Surrogate-model predictions (not simulated directly)

At the ML-r2SCAN+rVV10 level, C13H12N4O7 (P-1, triclinic) shows a CBM effective mass of 8.6 m₀.
At the ML-HSE06 with spin–orbit coupling level, an AlAs0.625P0.1875Sb0.1875/InAlP (In content 12.5%) heterostructure, strained to Si0.75Ge0.25 (001) (remark: this method failed a lab check) shows a conduction band discontinuity ΔEc (positive if higher in In0.125Al0.875P) of -0.07 eV.
According to ML-r2SCAN+rVV10, monolayer GaSe contacted by Re(10-10) has a work of separation without relaxation of 2.01 J/m2.
According to ML-r2SCAN, AlPr2O2Se2 (P-1, triclinic) (remark: without LO-TO splitting) has a highest Γ-point phonon frequency of 655 cm^-1.
At the ML-r2SCAN level, a dilute Ru solute in Ti (P63/mmc) shows a heat of solution with respect to the pure elemental solute of -0.23 eV.
At the ML-r2SCAN level, the (130) surface of Ti2ZrGe (Cmcm, orthorhombic) shows a γ_surf of 1.94 J/m2.
At the ML-r2SCAN+rVV10 level, AuBiBaTe3 (P21/m, monoclinic) shows a bulk elastic modulus of 35.9 GPa.
According to ML-r2SCAN, the (112) surface of BaCuO2 (P4/mmm) has an electron work function of 3.87 eV.
According to ML-r2SCAN+rVV10 with HSE06 band edges, monolayer PtSe2 contacted by 1T-TaSe2 (remark: this method failed a lab check) has an n-type Schottky barrier of 0.86 eV.
According to ML-r2SCAN with HSE06 band edges, Si(001) contacted by ErPt3, with As segregation (remark: this method failed a lab check; 4f levels left out) has an n-type Schottky barrier of 0.46 eV.
According to ML-r2SCAN+rVV10, the (001) surface of CsHSO4 (P21/c, monoclinic) has an ionization potential of 6.81 eV.
According to ML-r2SCAN+rVV10, Sn3Ga3Rb2CsTe12 (P4/n, tetragonal) (remark: without LO-TO splitting) has a highest Γ-point phonon frequency of 229 cm^-1.